Predictions of a model fitted to DFT for possibly hypothetical materials:

formula  functional  conduction band offset (GaSb relative to CdSe) [eV]
film of GaSb(100) on hexagonal CdSe(10-10)  ML-r2SCAN+rVV10 with HSE06 band edges  0.58